Q: What does ML-r²SCAN give for CuGe₅Zr₆ (space group Immm)?
A: The width of hyperbolic range is 0.00 eV.